ML estimates for known or invented materials:

crystal  method  remark  static dielectric constant
a-Se69Te13Si11P7  ML-r²SCAN  a learned potential made the glass  10.4
a-Al0.5Hf0.36Si0.14O1.48N0.18  ML-r²SCAN  a learned potential made the glass  12.0